Q: What does ML-r²SCAN with HSE06 band edges give for a P monovacancy (V(P)) in SrSi7As5P5 in No. 164 (growth conditions most conducive to defect formation) (remark: further charges may be stable)?
A: The formation energy with Fermi level at valence band top (charge 0) is 1.86 eV.

Task: estimate the ML-r2SCAN meta-GGA result for SrCuGe4 in P21/m.
Answer: interband ε2 (1.25 eV) 33.1

Task: estimate the ML-r²SCAN+rVV10 and r²SCAN result for ZnAlSbS in Ama2.
Answer: strongest infrared line 371 cm-1

Q: What does ML-r2SCAN meta-GGA give for a neutral O vacancy in Zr3SbO in Cmcm?
A: The change of the net moment by a vacancy is 0.001 μB.

Q: What does ML-r²SCAN+rVV10 shifted to the HSE06 gap give for LiGe3SbSe5 in No. 160?
A: The refractive index at 589 nm (across c) is 6.34.

Task: estimate the ML-HSE06 hybrid DFT result for the (10-2) TaON surface in No. 14 (from the bulk band edges).
Answer: electron affinity 4.28 eV

Q: What does ML-r2SCAN meta-GGA give for Gd3AlIn9Ni12 intermetallic in No. 123?
A: The sunlight absorbed by an opaque piece is 41.8 %.

Q: What does ML-r2SCAN meta-GGA give for calcium sodium oxide (Ca3Na2O5) in No. 71?
A: The elastic constant (C33) is 171 GPa.

Task: estimate the ML-r²SCAN+U shifted to the HSE06 gap result for MgTlCrNiF8 in No. 4.
Answer: onset of direct absorption at 1 per μm 5.26 eV

Q: What does ML-r2SCAN meta-GGA give for Sn3W(AsO4)6 in No. 11?
A: The highest longitudinal phonon frequency at gamma is 1034 cm-1.

Q: What does ML-r²SCAN+rVV10 give for platinum bismuth telluride (Pt2Bi2Te) in No. 11?
A: The interband ε2 (2 eV) is 22.5.

Task: estimate the ML-r²SCAN+U+rVV10 result for rubidium cadmium bromide (RbCdBr3) in No. 194 (T = 300 K).
Answer: median lifetime (heat carriers) 1.82 ps

Q: What does ML-r²SCAN+rVV10 give for HgSbN in No. 156?
A: The colour CIELAB (L*) is 75.4.

Q: What does ML-HSE06 hybrid DFT give for a N-on-O substitution (N(O)) in lanthanum magnesium platinum oxide (La2MgPtO6) in No. 14 (remark: further charges may be stable)?
A: The transition level below conduction band (0/-1) is 2.13 eV.

Q: What does ML-HSE06 hybrid DFT give for magnesium nickel oxide (MgNi3O4) in No. 221?
A: The volume is 9.08 Å³/atom.

Task: estimate the ML-r2SCAN meta-GGA result for Gd3LuZr2O10 in Cmcm (at 300 K).
Answer: median speed (heat carriers) 2.80 km/s